Properties predicted by machine learning:

Calculations on MoTa on top of a-Al₂O₃, with 4.5 O/nm² at the interface with ML-r²SCAN (remark: a learned potential made the glass; this method failed a lab check) yield an effective work function of 4.3 eV. Calculations on Pt3Sr on amorphous ZrO2 with ML-r²SCAN (remark: a learned potential made the glass; this method failed a lab check) yield an effective work function of 4.0 eV. Calculations on largely disordered CrHf on amorphous HfO2 with ML-r²SCAN (remark: a learned potential made the glass; this method failed a lab check) yield an effective work function of 3.6 eV. With ML-r²SCAN, we obtain for Sr₃Si on top of a-HfO₂, with 2 O/nm² at the interface (remark: a learned potential made the glass; this method failed a lab check) an effective work function of 3.3 eV. With ML-r²SCAN, we obtain for HfPd on amorphous HfO2 (remark: a learned potential made the glass; this method failed a lab check) an effective work function of 3.6 eV. Calculations on AlSi on top of a-Al₂O₃, with 2 O/nm² at the interface with ML-r²SCAN (remark: a learned potential made the glass; this method failed a lab check) yield an effective work function of 3.7 eV. Calculations on crystalline Mo₃ZrN₄ on top of a-Al₂O₃, with 7 O/nm² at the interface with ML-r²SCAN (remark: a learned potential made the glass; this method failed a lab check) yield an effective work function of 5.4 eV. With ML-r²SCAN, we obtain for MoOs on top of a-ZrO₂, with 2 O/nm² at the interface (remark: a learned potential made the glass; this method failed a lab check) an effective work function of 4.3 eV. With ML-r²SCAN, we obtain for crystalline Nb₃Ta on top of a-SiO₂ (remark: a learned potential made the glass; this method failed a lab check) an effective work function of 4.0 eV. With ML-r²SCAN, we obtain for Zn3Ta on amorphous Al2O3 with 7 O/nm² between them (remark: a learned potential made the glass; this method failed a lab check) an effective work function of 4.8 eV. With ML-r²SCAN, we obtain for crystalline MoAl on top of a-ZrO₂, with 7 O/nm² at the interface (remark: a learned potential made the glass; this method failed a lab check) an effective work function of 3.9 eV. With ML-r²SCAN, we obtain for crystalline MoNb on top of a-HfO₂, with 7 O/nm² at the interface (remark: a learned potential made the glass; this method failed a lab check) an effective work function of 4.3 eV. With ML-r²SCAN, we obtain for NbRu on top of a-HfSiO₄ (remark: a learned potential made the glass; this method failed a lab check) an effective work function of 4.3 eV. With ML-r²SCAN, we obtain for NbTc on top of a-HfSiO₄ (remark: a learned potential made the glass; this method failed a lab check) an effective work function of 4.1 eV. Calculations on CrFe on amorphous HfSiO4 with ML-r²SCAN (remark: a learned potential made the glass; this method failed a lab check) yield an effective work function of 4.3 eV. With ML-r²SCAN, we obtain for crystalline TiYN₂ on top of a-Al₂O₃ (remark: a learned potential made the glass; this method failed a lab check) an effective work function of 3.2 eV. Calculations on NbY on top of a-HfO₂ with ML-r²SCAN (remark: a learned potential made the glass; this method failed a lab check) yield an effective work function of 3.3 eV. Calculations on Mo₃Re on top of a-Al₂O₃, with 7 O/nm² at the interface with ML-r²SCAN (remark: a learned potential made the glass; this method failed a lab check) yield an effective work function of 4.9 eV. With ML-r²SCAN, we obtain for Zn₃Mo on top of a-SiO₂ (remark: a learned potential made the glass; this method failed a lab check) an effective work function of 4.0 eV. With ML-r²SCAN, we obtain for CoNi on amorphous ZrO2 (remark: a learned potential made the glass; this method failed a lab check) an effective work function of 4.4 eV. Calculations on ReMg on top of a-Al₂O₃ with ML-r²SCAN (remark: a learned potential made the glass; this method failed a lab check) yield an effective work function of 3.3 eV. With ML-r²SCAN, we obtain for crystalline HfAlC₂ on top of a-ZrO₂, with 2 O/nm² at the interface (remark: a learned potential made the glass; this method failed a lab check) an effective work function of 3.6 eV. Calculations on SiSc on top of a-Al₂O₃ with ML-r²SCAN (remark: a learned potential made the glass; this method failed a lab check) yield an effective work function of 3.6 eV. Calculations on crystalline Ni₃Al on top of a-SiO₂ with ML-r²SCAN (remark: a learned potential made the glass; this method failed a lab check) yield an effective work function of 4.5 eV.